Estimated by a model fitted to DFT

| Compound | Theory | Remark | Work per unit area to separate the interface into two free surfaces [J m-2] |
|---|---|---|---|
| P63/mmc WB2(0001) on P63/mmc NbSe2(0001) | ML-r2SCAN+rVV10 | - | 2.53 |
| FeAl3Si2(110) [Pbcn] on top of TiAl(110) [P4/mmm] | ML-r2SCAN+rVV10 | - | 3.15 |
| Fm-3m CoSi2(111) on P-3m1 Ge2Sb2Te5(0001) | ML-r2SCAN+rVV10 | this method failed a lab check: work of separation | 0.54 |
| SiO2(110) [I-42d] on top of CaWO4(112) [I4_1/a] | ML-r2SCAN+rVV10 | - | 1.5 |